Properties predicted by machine learning for real and hypothetical materials (not simulated directly).

Within ML-r²SCAN, NiIn₂Ti₃Y₂O₁₃ [Cmcm] is found to have a mean linear thermal expansion at 300 K of 8.5 ppm/K.
Within ML-r²SCAN, W3Si2 [P4/mbm] is found to have a mean linear thermal expansion at 300 K of 6.6 ppm/K.
Within ML-r2SCAN, quasi-harmonic to first order, barium molybdate(VI) [I4₁/a] is found to have a mean linear thermal expansion at 300 K by r2SCAN of 11.9 10⁻⁶/K.
Within ML-r2SCAN, quasi-harmonic to first order, In₁₆GeIr₁₅ [I4̄3m] is found to have a mean linear thermal expansion at 300 K by r2SCAN of 9.0 10⁻⁶/K.
Bi2MgTe4 [R-3m] was studied in ML-r2SCAN, quasi-harmonic to first order, where its mean linear thermal expansion at 300 K by r2SCAN equals 16.4 10⁻⁶/K.
Within ML-r2SCAN, quasi-harmonic to first order, MoPdP [Pnma] is found to have a mean linear thermal expansion at 300 K by r2SCAN of 9.8 10⁻⁶/K.
Within ML-r2SCAN, quasi-harmonic to first order, silver hydrogen difluoride [Amm2] is found to have a mean linear thermal expansion at 300 K by r2SCAN of 21.7 10⁻⁶/K.
Within ML-r2SCAN, quasi-harmonic to first order, Ti₂Ta [Immm] is found to have a mean linear thermal expansion at 300 K by r2SCAN of 7.1 10⁻⁶/K.
Within ML-r2SCAN, quasi-harmonic to first order, AlO₂ [Pa3̄] is found to have a mean linear thermal expansion at 300 K by r2SCAN of 5.3 10⁻⁶/K.
U₈Ca₇SrO₃₂ [P4̄] was studied in ML-r2SCAN, quasi-harmonic to first order, where its mean linear thermal expansion at 300 K by r2SCAN equals 11.4 10⁻⁶/K.
Within ML-r2SCAN, quasi-harmonic to first order, NiH17C12IO5 [P-1] is found to have a mean linear thermal expansion at 300 K by r2SCAN of 22.1 10⁻⁶/K.
AlZr₅Ce₂N₅ [I4/mmm] was studied in ML-r2SCAN, quasi-harmonic to first order, where its mean linear thermal expansion at 300 K by r2SCAN equals 7.1 10⁻⁶/K.
Within ML-r2SCAN+rVV10, MgSn4Te5 [I4/m] is found to have a mean linear thermal expansion at 300 K of 20.8 ppm/K.
Al₂K₂O₃F₂ [C2/m] was studied in ML-r2SCAN, quasi-harmonic to first order, where its mean linear thermal expansion at 300 K by r2SCAN equals 18.6 10⁻⁶/K.
Within ML-r²SCAN, Be35MoO36 [P3m1] is found to have a mean linear thermal expansion at 300 K of 5.3 ppm/K.
spinel Sc₂ZnO₄ was studied in ML-r²SCAN, where its mean linear thermal expansion at 300 K equals 7.3 ppm/K.
AuAg₆Si [P6̄m2] was studied in ML-r2SCAN, quasi-harmonic to first order, where its mean linear thermal expansion at 300 K by r2SCAN equals 22.6 10⁻⁶/K.
AlNi2Si3 [Pnma] was studied in ML-r2SCAN, quasi-harmonic to first order, where its mean linear thermal expansion at 300 K by r2SCAN equals 9.2 10⁻⁶/K.
Within ML-r²SCAN, V₅IrTe₁₂ [Cm] is found to have a mean linear thermal expansion at 300 K of 14.1 ppm/K.
Within ML-r2SCAN, quasi-harmonic to first order, FeTiTe [F-43m] is found to have a mean linear thermal expansion at 300 K by r2SCAN of 8.2 10⁻⁶/K.
Within ML-r2SCAN, quasi-harmonic to first order, RuTi₅O₁₂ [P1̄] is found to have a mean linear thermal expansion at 300 K by r2SCAN of 7.6 10⁻⁶/K.
Within ML-r2SCAN, quasi-harmonic to first order, CuLi₂Ge [F4̄3m] is found to have a mean linear thermal expansion at 300 K by r2SCAN of 24.2 10⁻⁶/K.
Within ML-r2SCAN, quasi-harmonic to first order, VPd6Pt2 [Fmmm] is found to have a mean linear thermal expansion at 300 K by r2SCAN of 11.5 10⁻⁶/K.
Sc2S3-type diytterbium triselenide was studied in ML-r2SCAN+rVV10, where its mean linear thermal expansion at 300 K equals 10.6 ppm/K.
Within ML-r²SCAN, TlAgSb₂Pd₅ [Pc] is found to have a mean linear thermal expansion at 300 K of 16.3 ppm/K.
Within ML-r2SCAN, quasi-harmonic to first order, Pd₄V₅B₈ [Immm] is found to have a mean linear thermal expansion at 300 K by r2SCAN of 7.8 10⁻⁶/K.
Within ML-r2SCAN, quasi-harmonic to first order, SnInAgSe₄ [I4̄] is found to have a mean linear thermal expansion at 300 K by r2SCAN of 9.1 10⁻⁶/K.
BaLu2S4 [Pnma] was studied in ML-r2SCAN, quasi-harmonic to first order, where its mean linear thermal expansion at 300 K by r2SCAN equals 10.6 10⁻⁶/K.
Within ML-r2SCAN, quasi-harmonic to first order, Zn₄NiMg [Pmma] is found to have a mean linear thermal expansion at 300 K by r2SCAN of 18.5 10⁻⁶/K.
PtGeO₄ [P2/m] was studied in ML-r2SCAN, quasi-harmonic to first order, where its mean linear thermal expansion at 300 K by r2SCAN equals 5.1 10⁻⁶/K.
tetramanganese nitride [Cmce] was studied in ML-r²SCAN, where its mean linear thermal expansion at 300 K equals 12.1 ppm/K.
Within ML-r2SCAN, quasi-harmonic to first order, YGeO₃ [Cc] is found to have a mean linear thermal expansion at 300 K by r2SCAN of 5.1 10⁻⁶/K.